| Formula | Method | Interface dipole (ID) [eV] |
|---|---|---|
| P4/mbm Hf3Ge2(110) on Fm-3m PbSe(100) | ML-r2SCAN+rVV10 | 0.08 |
| trigonal SiO2(01-11)/tetragonal FeF2(001) | ML-r2SCAN+rVV10 | 2.46 |
| cubic Pd13Te3(100)/cubic SrTiO3(100) | ML-r2SCAN+rVV10 | 0.48 |
| tetragonal CuAlSe2(101)/cubic LaAlO3(100), coincidence cell 3 | ML-r2SCAN+rVV10 | 1.88 |
| TiO2(101) (P4_2/mnm)/orthorhombic SrCaGe(100) | ML-r2SCAN+rVV10 | 2.16 |
| wurtz-stannite Cu2MgSiS4(010)/orthorhombic BaAu2P4(011) | ML-r2SCAN+rVV10 | -0.01 |
| fcc Al(110)/rhombohedral LaAlO3(11-20) | ML-r2SCAN+rVV10 | 0.73 |
| bcc Ta(110)/rhombohedral InGaZnO4(11-20) | ML-r2SCAN+rVV10 | 1.14 |
| orthorhombic RuB2(001)/monoclinic BaBiO3(10-1) | ML-r2SCAN+rVV10 | -0.97 |
| fcc Cu(100)/tetragonal CdZnTe2(100) [zincblende (110)] | ML-r2SCAN+rVV10 | 0.20 |
| trigonal ZrTe2(0001)/cubic BaF2(111) | ML-r2SCAN+rVV10 | 0.11 |
| I4/mmm VNi3(001) on P4/nmm TmOI(001) | ML-r2SCAN+rVV10 | 1.34 |
| tetragonal Nb3Si2(110)/Ag2CaSnSe4(010) (I222) | ML-r2SCAN+rVV10 | -0.43 |
| cubic TiN(100)/monoclinic HgCdO2(100) | ML-r2SCAN+rVV10 | -1.82 |
| bcc W(111)/orthorhombic YCuS2(001) | ML-r2SCAN+rVV10 | -0.20 |
| Fm-3m Al(111) on P-6c2 BaTiSi3O9(0001), fit 2 | ML-r2SCAN+rVV10 | -0.36 |
| hexagonal AlN(11-20)/rhombohedral GaF3(10-14) | ML-r2SCAN+rVV10 | -3.01 |
| hexagonal Re(10-10)/cubic Si(111), coincidence cell 3 | ML-r2SCAN+rVV10 | 0.14 |
| P63/mmc WS2(0001) on I4/mmm Ba2ZrS4(001) | ML-r2SCAN+rVV10 | 0.31 |
| orthorhombic SiSe2(010)/orthorhombic GdAlO3(100) | ML-r2SCAN+rVV10 | -0.41 |
| tetragonal V3B2(110)/cubic HfO2(110) | ML-r2SCAN+rVV10 | 2.51 |
| P-62m Pt2Ge(10-10) on Fm-3m MgO(100) | ML-r2SCAN+rVV10 | 1.79 |
| hexagonal TaS2(0001)/orthorhombic Sr2Si(001) | ML-r2SCAN+rVV10 | 3.64 |
| cubic Nb3Ge(111)/orthorhombic LaOS(110) | ML-r2SCAN+rVV10 | 1.28 |